Estimates, from a fitted model

For each compound: ML-estimated enthalpy of formation [eV/atom]; ML-estimated thermal conductivity [W/(cm K)]; ML-estimated average volume per atom [Å³]
Li2Al | -0.13 0.385 17.11
Co3Ru7 | 0.07 0.466 12.88
Ir2LaGa | -0.69 0.094 19.15
Ru2Y | -0.26 0.138 17.71
Pt5Fe3 | -0.24 0.50 14.15
Sr2AlH7 | -0.45 0.0348 11.60
Gd2Hg17 | -0.21 0.122 23.0
Cs2MnH9 | -0.12 0.0147 16.10
C6I0.75Cl3.25O2 | -0.21 0.0207 18.13
P4N | -0.02 0.162 17.29
CdLa2Te4 | -1.40 0.0094 34.4
Gd2W2O7 | -2.87 0.0416 12.65
CaSc2F8 | -4.22 0.0327 12.53
Br2H4O3 | -0.45 0.0149 14.14
TbGaO3 | -3.12 0.057 11.34
PSe2 [I4/mmm] | -0.15 0.0325 26.5
Pr4Li3IO7 | -3.11 0.0158 14.99
Tl2Se3 [Ia-3] | -0.23 0.0052 28.3
BaHf3Pt2 | -0.77 0.083 22.7
RbHgI3 | -0.88 0.00305 43.3
Al12O | -0.30 0.61 16.50
Te3I2O13 | -0.83 0.0319 14.45
InCl3 | -1.40 0.0169 26.5
Ir3O8 | -0.68 0.488 11.09